ML-r2SCAN+rVV10 with HSE06 band edges gives Mg(0001)/1L GeS (remark: this method failed a lab check) an electron barrier of 0.7 eV.
ML-r2SCAN+rVV10 with HSE06 band edges gives Cd(0001)/1L h-BN (remark: this method failed a lab check) an electron barrier of 2.4 eV.